Surrogate-model predictions

Crystal, Symmetry, Case, Theory, Result
monoclinic HfO2, -, In on Hf's site next to Na on Hf's site, surrogate HSE06, binding energy with the Fermi level at the conduction band's bottom -0.53 eV
SiC, F-43m, "Cu interstitial in charge state 0, 3C", ML-predicted r2SCAN, migration barrier 1.48 eV